Estimates for ideal, clean interfaces

a Fd-3m HfW₂(110)/Pnma Pd₃B(001) junction was studied in ML-estimated r2SCAN+rVV10, where its separation work equals 4.8 J/m2.
Within ML-estimated r2SCAN+rVV10, Cmc21 Cs2Se3(010) on I4/mmm SrO2(001) is found to have a separation work of 0.28 J/m2.
Within ML-estimated r2SCAN+rVV10, a Fm-3m Al(110)/P6₃/mmc Ru(0001) junction is found to have a separation work of 3.76 J/m2.
Within ML-estimated r2SCAN+rVV10, a F-43m TiNiSn(100)/F-43m GaAs(110) junction is found to have a separation work of 1.6 J/m2.